Estimated by a model fitted to DFT

Compound	Space group	Case	Theory	Remark	Result
ferroelectric orthorhombic HfO2	-	substitutional Mg on the Hf site paired with a single Li atom replacing Hf at nearest-neighbour distance	surrogate HSE06	shallow levels aren't counted	location of ε(-3/-5) above the valence band edge 2.29 eV
h-BN	P63/mmc	Al_B-Cr_i pair	estimated HSE06	shallow levels aren't counted	E(+1/0) − E_VBM 2.83 eV
HfZrO4	Pc	S on the O site beside substitutional Na on the Hf sublattice, an ordered alloy	estimated HSE06	shallow levels aren't counted	transition level above valence band (-1/-3) 2.85 eV
β-Ga2O3	-	Zn_Ga substitutional defect immediately neighbouring interstitial C	ML-estimated HSE06	shallow levels aren't counted	+1/0 level, VBM-referenced 2.93 eV
zinc-blende GaAs	F-43m	Fe_Ga-Se_As complex	ML-HSE06	shallow levels aren't counted	transition level above valence band (+1/0) 0.06 eV
2H-MoS2	P63/mmc	nearest-neighbour configuration of interstitial Li and Si on the S sublattice	surrogate HSE06	shallow levels aren't counted	location of ε(+1/0) above the valence band edge 0.36 eV
α-quartz SiO2	-	C_O-Ca_Si complex	surrogate HSE06	shallow levels aren't counted	E(+1/0) − E_VBM 3.9 eV
4H-SiC	P63mc	nearest-neighbor pair of Sn substituting for C and substitutional Cd on the C sublattice	surrogate HSE06	shallow levels aren't counted	thermodynamic +1/0 level above the valence band 0.83 eV
monoclinic ZrO2	P21/c	nearest-neighbour pair of the S-on-O substitution and one Si atom in place of a host O atom	ML-estimated HSE06	shallow levels aren't counted	ε(+4/+2) − E_V 2.68 eV
theta-Al2O3	-	single Ag atom replacing Al as a nearest neighbour of the As-on-O substitution	ML-HSE06	shallow levels aren't counted	thermodynamic +4/+3 level above the valence band 0.29 eV
beta-Si3N4	-	As substituting for N next to the Ti_Si substitutional defect	ML-HSE06	shallow levels aren't counted	position of the +2/+1 level above the VBM 0.86 eV
zinc-blende SiGe	-	complex of a beryllium atom at an interstitial site and an extra, interstitial iron atom, an ordered alloy	ML-estimated HSE06	shallow levels aren't counted	+1/0 thermodynamic level (from VBM) 0.58 eV
rutile TiO2	-	substitutional C on the O site as a nearest neighbour of an interstitial C atom	ML-HSE06	shallow levels aren't counted	+8/+6 ionization level above the VBM 1.68 eV
Si2N2O	Cmc21	N_Si-N_i pair	ML-HSE06	shallow levels aren't counted	transition level above valence band (+2/+1) 0.11 eV
bixbyite Sc2O3	-	Re on Sc's site next to interstitial C	ML-estimated HSE06	shallow levels aren't counted	-2/-3 level relative to the VBM 5.57 eV
tetragonal SrTiO3	I4/mcm	Ca on Sr's site next to Sc on Ti's site	ML-HSE06	shallow levels aren't counted	thermodynamic 0/-1 level above the valence band 0.45 eV